Estimates, from a fitted model

# ML-estimated band-gap energy [eV]; ML-estimated Debye characteristic temperature [kelvin]; ML-estimated bulk modulus [GPa]; ML-estimated Hill shear modulus [GPa]; ML-estimated formation enthalpy [eV/atom]
Ga<sub>0.48</sub>In<sub>1.92</sub>Cd<sub>0.2</sub>Ag<sub>0.4</sub>Te<sub>4</sub> is 0.83 170 29.5 14.8 -0.39
Sr3Al(PO4)3 is 7.21 470 83 40.4 -3.20
EuAl<sub>2</sub>Se<sub>4</sub> is 2.78 230 36.8 21.1 -1.51
AsBr2La3O5 [#9] is 4.10 280 69 31.6 -3.01
MnGaAlSe<sub>4</sub> is 2.92 250 42.9 21.1 -0.90
BiMn0.8Ca0.2O3 is 1.31 360 105 58 -1.77
Rb<sub>0.92</sub>Cs<sub>0.08</sub>InS<sub>2</sub> is 3.26 190 25.5 12.2 -1.14
monoclinic Sr<sub>2</sub>FeOsO<sub>6</sub> [P2<sub>1</sub>/c] is 1.13 410 157 67 -2.29